Machine-learning estimates, not calculations

We ran ML-estimated r2SCAN+rVV10 on cubic AlAs(111)B deposited on cubic ZnSe(111)A and found that its work of separation is 2.12 J/m2.
When tetragonal Ti5Si4(100) deposited on trigonal ZrTe2(0001) is calculated with ML-estimated r2SCAN+rVV10, the work of separation is 1.43 J/m2.
We ran ML-estimated r2SCAN+rVV10 on B2 HoMg(100) deposited on c-BN(110) (remark: this method failed a lab check: work of separation) and found that its work of separation is 2.28 J/m2.
When α-MoGe2(001) deposited on rock-salt LiI(100) is calculated with ML-estimated r2SCAN+rVV10 (remark: this method failed a lab check: work of separation), the work of separation is 0.52 J/m2.